Estimated by a model fitted to DFT

| Compound | Case | Method | Result |
|---|---|---|---|
| monoclinic HfO2 | W at a Hf site beside a Cu atom occupying a Hf site | ML-HSE06 | binding energy of the pair in charge state 0 1.38 eV |
| hexagonal GaN | magnesium atom occupying a gallium lattice site paired with the vanadium interstitial | ML-predicted HSE | E_bind (positive if bound) for neutral pair from neutral constituents 3.69 eV |